# ML estimates for materials that may not exist (not first-principles results)

Formula; Space group; Functional; Refractive index at 589 nm
cubic zinc metasilicate (ZnSiO3); Pm-3m; ML-r²SCAN shifted to the HSE06 gap; 1.90